Estimated by a model fitted to DFT

Calculations on an orthorhombic IrSi(101)/hexagonal YSi2(10-11) stack with ML-estimated r2SCAN+rVV10 yield a work of separation (WoS) of 2.55 J m⁻².